SrBa3GeN4 (Pnna, no. 52); ML-r2SCAN; electron Frohlich coupling: 1.58